Surrogate-model predictions

Crystal & Method & Remark & Work of separation [J/m²] \\
\hline
film of Ti (0001) on O-terminated PdCoO2 (0001) (delafossite type) & ML-predicted r2SCAN+rVV10 & this method has passed no lab check, and failed one on pairs that react & 6.94 \\
P63/mmc Ti2AlC(0001) on P6/mmm MgB2(0001) & ML-predicted r2SCAN+rVV10 & - & 8.27 \\
film of Na2S (111) (Fm-3m) on Bi4Te3 (10-14) (R-3m) & ML-predicted r2SCAN+rVV10 & - & 0.3 \\
Pt(111) on N-ended MoN(11−20) (δ-MoN structure) & ML-predicted r2SCAN+rVV10 & this method has passed no lab check, and failed one on pairs that react & 1.94 \\
Pm-3m NbIr3(110) on Pm-3m MgAu(111) & ML-predicted r2SCAN+rVV10 & - & 3.86 \\
Fm-3m Fe3Si(111) on I4/mmm In(101) & ML-predicted r2SCAN+rVV10 & - & 2.37 \\
film of Pd (111) (Fm-3m) on YNi2 (100) (Fd-3m) & ML-predicted r2SCAN+rVV10 & - & 3.93 \\
film of Co2Si (101) (Pnma) on Pd4Se (110) (P-421c) & ML-predicted r2SCAN+rVV10 & - & 3.84 \\
P31c Si3N4(10-10) on Pnma YScO3(100) & ML-predicted r2SCAN+rVV10 & - & 3.04 \\
film of MgB2 (10-11) (P6/mmm) on YPt3 (100) (Pm-3m) & ML-predicted r2SCAN+rVV10 & - & 3.95 \\
Pnma MoO3(100) on F-43m NbFeSb(100) & ML-predicted r2SCAN+rVV10 & - & 2.1 \\
film of Hf2S (0001) (P63/mmc) on SiSe2 (100) (Ibam) & ML-predicted r2SCAN+rVV10 & this method failed a lab check: work of separation & 2.67 \\
film of Co2MnSi (111) (Fm-3m) on CdBr2 (0001) (P63mc) & ML-predicted r2SCAN+rVV10 & this method failed a lab check: work of separation & 0.6 \\
film of PdCoO2 (01-12) (R-3m) on Ni2Si (100) (Pnma) & ML-predicted r2SCAN+rVV10 & - & 2.31 \\
film of W (100) (Pm-3n) on ScPt3 (100) (Pm-3m) & ML-predicted r2SCAN+rVV10 & - & 5.22 \\
film of CaHCl (001) (P4/nmm) on Na2PtO2 (001) (Immm) & ML-predicted r2SCAN+rVV10 & - & 0.24 \\
film of YSi2 (10-10) (P6/mmm) on Pd4Se (001) (P-421c) & ML-predicted r2SCAN+rVV10 & - & 4.04 \\
film of Ti3AlC (100) (Pm-3m) on In (001) (I4/mmm) & ML-predicted r2SCAN+rVV10 & - & 2.07 \\
film of ZnO2H2 (001) (P212121) on AlGaN2 (010) (Pmc21) [wurtzite (10-10)] & ML-predicted r2SCAN+rVV10 & - & 1.95 \\
film of TiO2 (100) (P42/mnm) on Mg2V2O7 (001) (P-1) & ML-predicted r2SCAN+rVV10 & - & 0.75 \\
film of Pb (110) (Fm-3m) on Sr3SiO5 (110) (P4/ncc) & ML-predicted r2SCAN+rVV10 & this method failed a lab check: work of separation & 0.75 \\
film of NbIr (101) (P4/mmm) on Ta4N5 (001) (I4/m) & ML-predicted r2SCAN+rVV10 & - & 3.24 \\
film of Co2FeAl (110) (Fm-3m) on CaZrO3 (010) (Pnma) & ML-predicted r2SCAN+rVV10 & this method failed a lab check: work of separation & 1.31 \\
film of La (001) on Sr-terminated SrZrO3 (010) (orthorhombic perovskite type) & ML-predicted r2SCAN+rVV10 & this method failed a lab check: a work of adhesion's change between two substrates & 1.18 \\